# A fitted model's guesses for real and hypothetical materials

Crystal & Method & Remark & Formation energy [eV/atom] \\
\hline
amorphous 26.6La2O3·43SiO2·30.4TiO2 & ML-r2SCAN meta-GGA & a learned potential made the glass & -3.35 \\
amorphous Si96Sr4 oxynitride with 5% N & ML-r2SCAN meta-GGA & a learned potential made the glass & -2.80 \\
amorphous Si96Al4 oxynitride with 28% N & ML-r2SCAN meta-GGA & a learned potential made the glass & -2.29 \\
amorphous 59.9SiO2·27.4Al2O3·12.7TiO2 & ML-r2SCAN meta-GGA & a learned potential made the glass & -3.01 \\